A fitted model's guesses for known or invented materials (not calculations):

Formula & Symmetry & Method & Result \\
\hline
La3PtCu4 & #71 & ML-DFT (r2SCAN) & colour CIELAB (L*) 76.0 \\
Fr2KAs & #194 & ML-hybrid DFT (HSE06) & predicted least direct gap 0.44 eV \\
Al3In2GaAg6Se6S6 & #5 & ML-r2SCAN+rVV10 and r2SCAN & largest shear thickness coupling k2 5.8 % \\
magnesium diiodide (MgI2) & #11 & ML-r2SCAN+rVV10 and r2SCAN & elastic constant (C33) 26 GPa \\